# Properties predicted by machine learning for known or invented materials (not first-principles results)

KMnTlAgBr6 (P1) / ML-r2SCAN+U+rVV10 shifted to the HSE06 gap / birefringence at 589 nm: 0.54
Li2Sn2O3 (Immm) / ML-r2SCAN shifted to the HSE06 gap / birefringence at 589 nm: 0.76
C14H9F5As2O2 (P21) / ML-r2SCAN+rVV10 shifted to the HSE06 gap / birefringence at 589 nm: 0.197
Li2PuMnCl8 (P2/m) / ML-r2SCAN+U+rVV10 shifted to the HSE06 gap / birefringence at 589 nm: 0.46
Li4Co3Sn3Sb2O16 (Cm) / ML-r2SCAN+U shifted to the HSE06 gap / birefringence at 589 nm: 0.038
Sc4SCl4O3 (Pmmn) / ML-r2SCAN+rVV10 shifted to the HSE06 gap / birefringence at 589 nm: 0.176
Rb2Ga2O(BO3)2 (Iba2) / ML-r2SCAN shifted to the HSE06 gap / birefringence at 589 nm: 0.026
Ag2CaI4 (I4/m) / ML-r2SCAN+rVV10 shifted to the HSE06 gap / birefringence at 589 nm: 0.038
WMgSi2O8 (I-4m2) / ML-r2SCAN shifted to the HSE06 gap / birefringence at 589 nm: 0.094
NaAgYBr5 (C2/c) / ML-r2SCAN+rVV10 shifted to the HSE06 gap / birefringence at 589 nm: 0.036
RbNa2PuCl6 (R-3) / ML-r2SCAN+rVV10 shifted to the HSE06 gap / birefringence at 589 nm: 0.0114
BaMn4ZnFeO8 (P-1) / ML-r2SCAN+U shifted to the HSE06 gap / birefringence at 589 nm: 0.240
cesium periodate (I41/a) / ML-r2SCAN shifted to the HSE06 gap / birefringence at 589 nm: 0.0091
N12H8F6O3 (P-1) / ML-r2SCAN+rVV10 shifted to the HSE06 gap / birefringence at 589 nm: 0.35
K3Ce3ZrS8 (I4122) / ML-r2SCAN+rVV10 shifted to the HSE06 gap / birefringence at 589 nm: 0.131
Cs2YP2S7 (C2/m) / ML-r2SCAN+rVV10 shifted to the HSE06 gap / birefringence at 589 nm: 0.125
K3VO3S (P21/m) / ML-r2SCAN+rVV10 shifted to the HSE06 gap / birefringence at 589 nm: 0.169
RbNUS3 (Cmcm) / ML-r2SCAN+rVV10 shifted to the HSE06 gap / birefringence at 589 nm: 0.84
Ca2MgBr6 (P21/c) / ML-r2SCAN+rVV10 shifted to the HSE06 gap / birefringence at 589 nm: 0.0155
Rb2Sn(SeO4)2 (R-3m) / ML-r2SCAN shifted to the HSE06 gap / birefringence at 589 nm: 0.0200
Sr8Cr7WO32 (P1) / ML-r2SCAN shifted to the HSE06 gap / birefringence at 589 nm: 0.038
ThI3Cl (Cm) / ML-r2SCAN+rVV10 shifted to the HSE06 gap / birefringence at 589 nm: 0.121
RbCoNpSe3 (P21/m) / ML-r2SCAN+rVV10 shifted to the HSE06 gap / birefringence at 589 nm: 0.99
C7H4IN (P21/c) / ML-r2SCAN+rVV10 shifted to the HSE06 gap / birefringence at 589 nm: 0.54
AgMg2GaTe4 (Pmn21) / ML-r2SCAN+rVV10 shifted to the HSE06 gap / birefringence at 589 nm: 0.068
ordered W0.25Mo0.75Se0.5S1.5 (P-6m2) / ML-r2SCAN+rVV10 shifted to the HSE06 gap / birefringence at 589 nm: 1.42
LaRhS3 (Pnma) / ML-r2SCAN shifted to the HSE06 gap / birefringence at 589 nm: 0.70
RbAlS2 (C2/c) / an ML model of an independent-particle absorption spectrum (r2SCAN+rVV10, shifted to HSE06's gap) / birefringence at 589 nm: 0.055
ordered Li2Sn0.75Ge0.25S3 (C2/c) / ML-r2SCAN+rVV10 shifted to the HSE06 gap / birefringence at 589 nm: 0.050
RbNaMoS4 (P21/m) / ML-r2SCAN+rVV10 shifted to the HSE06 gap / birefringence at 589 nm: 0.138
C10H6Cl3NO2S (P-1) / ML-r2SCAN+rVV10 shifted to the HSE06 gap / birefringence at 589 nm: 0.38
KYCdI6 (P-31c) / ML-r2SCAN+rVV10 shifted to the HSE06 gap / birefringence at 589 nm: 0.034